Estimates for ideal, clean interfaces

surrogate r2SCAN+rVV10 run on Zr(0001) on Li3PO4(110) (lithiophosphate structure) (remark: this method failed a lab check: a work of adhesion's change between two substrates) finished: ideal work of separation (W_sep) = 0.9 J m-2
surrogate r2SCAN+rVV10 run on Pb(001) coating on Li3PO4(010) (remark: this method failed a lab check: a work of adhesion's change between two substrates) finished: ideal work of separation (W_sep) = 0.3 J m-2
surrogate r2SCAN+rVV10 run on Fm-3m YB12(110) on Immm CsS(101) (remark: this method failed a lab check: work of separation) finished: separation work = 0.9 J m-2
surrogate r2SCAN+rVV10 run on Ru(10-11) (P63/mmc) on a Ti2O3(0001) (R-3c) substrate finished: separation work = 2.8 J m-2
surrogate r2SCAN+rVV10 run on Ti(10-10) (P63/mmc) on a BN(0001) (P63/mmc) substrate (remark: this method failed a lab check: work of separation) finished: separation work = 0.8 J m-2
surrogate r2SCAN+rVV10 run on Fm-3m Au(110) on Pm-3m HoTl(100) finished: separation work = 3.5 J m-2
surrogate r2SCAN+rVV10 run on Os(0001) (P63/mmc) on a MgB2(10-11) (P6/mmm) substrate finished: separation work = 3.9 J m-2
surrogate r2SCAN+rVV10 run on P6422 TaSi2(0001) on Pm-3m ScPd3(111) finished: separation work = 4 J m-2
surrogate r2SCAN+rVV10 run on Pm-3m TbMg(100) on P-4m2 CdZnTe2(100) [zincblende (110)] (remark: this method failed a lab check: work of separation) finished: separation work = 2.1 J m-2
surrogate r2SCAN+rVV10 run on Pm-3m Fe4N(111) on Pm-3m ZrRh3(100) finished: separation work = 4.8 J m-2
surrogate r2SCAN+rVV10 run on P21/c Pd7Se2(10-1) on I41/a BaMoO4(001) (remark: this method failed a lab check: work of separation) finished: separation work = 0.8 J m-2
surrogate r2SCAN+rVV10 run on CoB(110) (Pnma) on a Cu2MgSiS4(010) (Pmn21) substrate (remark: this method failed a lab check: work of separation) finished: separation work = 1.8 J m-2
surrogate r2SCAN+rVV10 run on Rh(100) (Fm-3m) on a MgAg(100) (Pm-3m) substrate finished: separation work = 3.5 J m-2
surrogate r2SCAN+rVV10 run on BaAg2(011) (Imma) on an Ag2BaGeS4(110) (I-42m) substrate (remark: this method failed a lab check: work of separation) finished: separation work = 1.3 J m-2
surrogate r2SCAN+rVV10 run on Nb5B6(010) (Cmmm) on a V5Si3(110) (I4/mcm) substrate finished: separation work = 5.4 J m-2
surrogate r2SCAN+rVV10 run on Ba(110) coating on HfC(110) (remark: this method has passed no lab check, and failed one on pairs that react) finished: ideal work of separation (W_sep) = 2.3 J m-2
surrogate r2SCAN+rVV10 run on TmIn3(100) (Pm-3m) on a FeBO3(10-14) (R-3c) substrate (remark: this method failed a lab check: work of separation) finished: separation work = 1.7 J m-2
surrogate r2SCAN+rVV10 run on TiB2(0001) (P6/mmm) on a Ru2B3(10-11) (P63/mmc) substrate finished: separation work = 6.3 J m-2
surrogate r2SCAN+rVV10 run on Tl2PtCl6(111) (Fm-3m) on a ZrSe2(0001) (P-3m1) substrate finished: separation work = 0.3 J m-2
surrogate r2SCAN+rVV10 run on NiSi(011) (Pnma) on a Cs2PtC2(11-20) (P-3m1) substrate (remark: this method failed a lab check: work of separation) finished: separation work = 1.3 J m-2
surrogate r2SCAN+rVV10 run on BN(110) (F-43m) on a CaMg2N2(0001) (P-3m1) substrate finished: separation work = 0.9 J m-2
surrogate r2SCAN+rVV10 run on RuAl(110) coating on PbF2(110) (remark: this method failed a lab check: a work of adhesion's change between two substrates) finished: ideal work of separation (W_sep) = 0.8 J m-2
surrogate r2SCAN+rVV10 run on MgTe(10-10) (P63mc) on a Se(10-10) (P3121) substrate finished: separation work = 0.3 J m-2
surrogate r2SCAN+rVV10 run on YCuS2(100) (Pnma) on an Ag2ZnSiS4(010) (Pc) substrate finished: separation work = 0.8 J m-2